Machine-learning estimates, not calculations

| Crystal | Case | Theory | Migration barrier [eV] |
|---|---|---|---|
| polar orthorhombic hafnium(IV) oxide | interstitial iron diffusion, +3 charge state | ML-estimated hybrid DFT (HSE06) | 2.95 |